Crystal & Space group & Method & Reflectance at 550 nm [%] \\
\hline
Ba4RhGa2Al & R3m & ML-r2SCAN meta-GGA & 49 \\